A machine-learned model estimated all of the following values to approximate the stated functional; they are not calculations or measurements. Some random noise has been added.

Note on a Ti–Sr defect pair (Ti(Si)–Sr(Hf)) in hafnium silicate (I41/amd): binding energy for neutral defects (> 0 is attractive) with ML-predicted DFT-HSE06 is about 0.7 eV.
For a vacancy of S next to Ge on Mo's site in 2H-MoS2 (P63/mmc), ML-predicted DFT-HSE06 gives the complex binding energy (neutral pair from neutral constituents, > 0 is attractive) as 2.1 eV.
Method: ML-predicted DFT-HSE06; property: complex binding energy for neutral defects (isolated defects minus complex); structure: the oxygen–copper complex (O_i–Cu_i) in 4H-carborundum; value: 2.1 eV.
The association energy (energy cost of separating the pair) for neutral defects for the (Cl(i) + H(i)) complex in 4H-SiC, according to ML-predicted DFT-HSE06, is about 3.2 eV.
The predicted pairing energy (neutral pair from neutral constituents, energy released on pairing) for a Cd dopant on a Si site paired with a vacant Si site (Cd_Si–Va_Si) in zinc-blende SiC, using ML-predicted DFT-HSE06, is about 0.8 eV.
The ML-predicted DFT-HSE06 functional places the Eb (neutral defects, positive means attraction) for a vacancy of O next to Se on O's site in HfSiO4 (I41/amd) at 0.5 eV.
